We used a machine-learned model to estimate what the named method would give for every value below; these are not calculations or measurements. Some random noise has been added.

Using ML-HSE06, we find that the binding energy (positive if they attract) (between neutral defects) for Sb on O's site next to Ta on N's site in Si2N2O (Cmc21) is 0.88 eV.
For a system consisting of an iron–lithium defect pair (Feᵢ–Liᵢ) in cassiterite (tin dioxide), the ML-HSE06 binding energy (positive if they attract) (between neutral defects) is 0.55 eV.
Note on interstitial Hf next to interstitial Pt in HfZrO4 (Pc, an ordered alloy): binding energy (positive if they attract) (between neutral defects) with ML-HSE06 is 1.6 eV.
For the association energy (energy released on pairing) for neutral pair from neutral constituents for As on O's site next to interstitial Ni in monoclinic ZrO2 (P21/c), the ML-HSE06 value is about 3.5 eV.
Result for a La–W defect pair (LaTi–WTi) in antiferrodistortive TiSrO3, ML-HSE06 level, binding energy (positive if they attract) (between neutral defects): 1.4 eV.
Method: ML-HSE06; property: binding energy (> 0 is attractive) for neutral pair from neutral constituents; structure: the chlorine-sodium pair (Cl_Te–Na_i) in cubic cadmium(II) telluride; value: about 0.5 eV.
ML-HSE06 | a complex of substitutional Ta on the Sc site and interstitial H in C-type Sc2O3 | complex binding energy (isolated defects minus complex) for neutral pair from neutral constituents | 1.2 eV
According to ML-HSE06, the binding energy (positive if they attract) (between neutral defects) for Ta on Si's site next to interstitial Cl in 3C-SiC (F-43m) equals 2.3 eV.
For Ta on Al's site next to interstitial O in theta-Al2O3 (C2/m), the ML-HSE06 pairing energy (positive = bound) for neutral defects is 6.19 eV.
Entry for Au_In–Ti_In in CuAu-I ordered GaInAs₂ (P4̄m2, modeled as an ordered alloy): ML-HSE06 binding energy (positive if they attract) (between neutral defects) = 0.7 eV.
In the case of the vacancy-tellurium pair (v_O–Te_O) in m-HfO₂, the binding energy (positive if they attract) (between neutral defects) from ML-HSE06 is about 1.7 eV.
